1. a-Y$_{0.08}$Sb$_{0.09}$Se$_{0.83}$: ML-r2SCAN with HSE06's shift (remark: a learned potential made the glass; this method failed a lab check) estimated Tauc gap 1.4 eV
2. a-Hf$_{0.43}$Te$_{0.31}$Lu$_{0.26}$O$_{1.87}$: ML-r2SCAN with HSE06's shift (remark: a learned potential made the glass; this method failed a lab check) estimated Tauc gap 4.0 eV
3. a-Fe$_{0.09}$Ge$_{0.1}$Sb$_{0.18}$S$_{0.63}$: ML-r2SCAN with HSE06's shift (remark: a learned potential made the glass; this method failed a lab check) estimated Tauc gap 1.9 eV
4. amorphous Al87Ge9Mo4 oxide: ML-r2SCAN with HSE06's shift (remark: a learned potential made the glass; this method failed a lab check) estimated Tauc gap 4.5 eV
5. amorphous Ga18Se82: ML-r2SCAN with HSE06's shift (remark: a learned potential made the glass; this method failed a lab check) estimated Tauc gap 1.3 eV
6. a-Zr$_{0.51}$Zn$_{0.3}$La$_{0.19}$O$_{1.605}$: ML-r2SCAN with HSE06's shift (remark: a learned potential made the glass; this method failed a lab check) estimated Tauc gap 5.0 eV
7. amorphous Al53Si47 oxynitride with 52% N: ML-r2SCAN with HSE06's shift (remark: a learned potential made the glass; this method failed a lab check) estimated Tauc gap 4.9 eV
8. amorphous Sr29Hf27Zr23Al21 oxide: ML-r2SCAN with HSE06's shift (remark: a learned potential made the glass; this method failed a lab check) estimated Tauc gap 5.5 eV